Rough figures, taken from calculations and perturbed at random

{"compound": "Al2O3", "space_group": "R-3c", "system": "Fe migration by the interstitial mechanism, corundum, charge +3, unpaired electrons: 1", "method": "approximate r2SCAN", "remark": "1 of the search's elastic bands or relaxations gave no result, which could hide a lower path; If the spin changes on the way, to 3 unpaired electrons, the barrier in r2SCAN in the smaller cell could be as low as 3.35 eV; If the spin changes on the way, to 5 unpaired electrons, the barrier in r2SCAN could be as low as 2.87 eV; In HSE06 the form with 5 unpaired electrons is 0.38 eV lower, and its own barrier is 2.80 eV", "diffusion barrier (along [0 0 1]) [eV]": 3.73}
{"compound": "wurtzite AlN", "space_group": "P63mc", "system": "C_N substitution paired with substitutional S on the N sublattice", "method": "approximate HSE06", "+1/0 level, VBM-referenced [eV]": 1.54}
{"compound": "diamond", "system": "As on the C site paired with Ge on the C site", "method": "approximate HSE06", "binding energy of the neutral pair [eV]": -1.87}
{"compound": "alpha-quartz SiO2", "space_group": "P3221", "system": "Na atom at an interstitial site beside C on the Si site", "method": "approximate HSE06", "remark": "C_Si–Na_i can rearrange into a lower defect", "binding energy with the Fermi level at the valence band's top [eV]": 0.03}
{"compound": "CaF2", "space_group": "Fm-3m", "system": "nearest-neighbour pair of the Na-on-Ca substitution and the Y_Ca substitutional defect", "method": "approximate HSE06", "remark": "the host may rearrange around Na_Ca–Y_Ca(-2); the host may rearrange around Y_Ca(-1)", "defect-pair binding energy for Na_Ca(-1) + Y_Ca(-1) → Na_Ca–Y_Ca(-2) [eV]": 0.04}
{"compound": "Hf0.5Zr0.5O2 in hafnia's polar orthorhombic form, with Hf and Zr in alternate (001) planes", "system": "Ta at a site normally held by Hf in the first coordination shell of Al occupying one Hf site", "method": "approximate HSE06", "transition level below conduction band (+1/0) [eV]": 4.87}
{"compound": "Rh", "system": "Ta on Rh moving with a neighbouring V_Rh, fcc", "method": "approximate r2SCAN", "long-range migration barrier (in all three dimensions) [eV]": 2.07}
{"compound": "monoclinic ZrO2", "system": "C_i carrying total charge +4", "method": "approximate HSE06", "migration barrier (along [0 0 1]) [eV]": 0.33}
{"compound": "hafnon (HfSiO4)", "system": "N on the O sublattice directly beside interstitial H", "method": "approximate HSE06", "remark": "N_O–H_i(+6) may not be converged; the host may rearrange around N_O–H_i(+6)", "location of ε(+6/+2) above the valence band edge [eV]": 0.81}
{"compound": "B4 ZnO", "system": "Al on Zn's site next to Li on Zn's site", "method": "approximate HSE06", "remark": "Li_Zn probably holds its hole too weakly here", "reaction energy gain for Al_Zn(+1) + Li_Zn(-1) → Al_Zn–Li_Zn(0) [eV]": 0.55}
{"compound": "TaC", "space_group": "Fm-3m", "system": "Cu substituting Ta and migrating via a Ta vacancy, rock-salt", "method": "approximate r2SCAN", "migration barrier (in all three dimensions) [eV]": 4.35}
{"compound": "Ge", "space_group": "Fd-3m", "system": "mobile interstitial Sb in charge state +1, diamond-cubic", "method": "approximate r2SCAN", "activation energy for migration (in all three dimensions) [eV]": 0.93}